Values estimated by a neural network for known or invented materials (not first-principles results):

[ML-r2SCAN+rVV10] trigonal Pr2O3 (0001) with a TaC (100) overlayer, coincidence cell 3 (remark: this method failed a lab check): interface separation energy = 1.43 J/m^2
[ML-r2SCAN+rVV10] a-Ga21.6Mg20.3B2.2O55.9 (remark: a learned potential made the glass): volumetric mass density = 4.16 g/cm3
[ML-DFT (r2SCAN)] Na5AuO3 in C2/m: estimated VBM–CBM gap = 2.17 eV
[ML-PBEsol with spin–orbit coupling] Hf6CuAl2 in No. 189: electrical resistivity at 300 K = 61 μΩ cm
[ML-r2SCAN+U on a learned potential's paths] La2TiNiO6 in No. 12, V_O migration, path: the easiest: migration barrier = 0.57 eV
[ML-DFT (r2SCAN)] Rb3Cu8S6 in No. 12, (100)-oriented surface: electron work function = 3.45 eV
[ML-HSE06 with spin–orbit coupling] Al0.625Ga0.375Sb/In0.125Al0.875Sb on GaSb(110) (remark: this method failed a lab check): conduction band offset of the second layer with respect to the first layer = -0.02 eV
[ML-DFT (r2SCAN)] NbB2 in No. 141, (110)-oriented surface: electron work function = 4.09 eV
[ML-r2SCAN+U and HSE06] NaCoTaO4 in No. 1: static ε_r = 18.9
[ML-HSE06 with spin–orbit coupling] AlAs/Al0.375Ga0.625As0.875Sb0.125 on GaAs(110) (remark: this method failed a lab check): valence band offset of the first layer with respect to the second layer = -0.63 eV
[ML-r2SCAN+rVV10 with HSE06 band edges] Y3Al5O12 (110)/Ba3P2O8 (0001) stack: valence band offset of the film with respect to the substrate = 0.68 eV
[ML-DFT (r2SCAN)] a-AsTeSe (atomic ratio As:Te:Se = 38:34:28) (remark: a learned potential made the glass): zero-frequency dielectric constant = 18.5
[ML-r2SCAN+rVV10 with HSE06 band edges] ZrN (100) contact to BaSnO3 (110), coincidence cell 3 (remark: this method failed a lab check): n-type SBH = -0.63 eV
[ML-DFT (r2SCAN)] Ga2SeAs in No. 166: modulus of rigidity = 34.6 GPa
[ML-DFT (r2SCAN)] a-Al17.5Hf8.7Si6.5Sr5.3O62 (remark: a learned potential made the glass): zero-frequency dielectric constant = 10.1
[ML-r2SCAN+rVV10] Fm-3m ZrN(100) on Cmcm InPO4(112), fit 2 (remark: this method failed a lab check): interface separation energy = 2.02 J/m^2
[ML-DFT (r2SCAN)] Ca2Zn3Ge in No. 187, (0001)-oriented surface: electron work function = 2.17 eV
[ML-r2SCAN+rVV10] Pnma ZrPtGe(100) on P4/mmm BaNb4O6(100) (remark: this method failed a lab check): interface separation energy = 3.50 J/m^2
[ML-hybrid DFT (HSE06)] Ba3SnTe4 in No. 123: high-frequency dielectric constant = 8.7
[ML-hybrid DFT (HSE06)] MgSnTeO6 in No. 102: estimated VBM–CBM gap = 3.19 eV
[ML-DFT (r2SCAN)] NaZn2GaO4 in No. 121, (101)-oriented surface: ionization potential = 5.33 eV
[ML-r2SCAN+U+rVV10] LiVPO4 in No. 62: estimated VBM–CBM gap = 3.24 eV
[ML-DFT (r2SCAN)] Ag3NbS4 in No. 215, at 300 K: k_L (no isotope scattering) = 2.03 W m-1 K-1
[ML-DFT (r2SCAN)] WNi4 on an InAlAs2 (110) substrate: γ_int = 0.85 J/m^2